Surrogate-model predictions

When a complex of a P_O substitution and scandium substituting for hafnium in polar orthorhombic HfO2 is calculated with ML-HSE06, the binding energy (positive if they attract) (P_O(+7) + Sc_Hf(-1) → P_O–Sc_Hf(+6)) is 2.01 eV.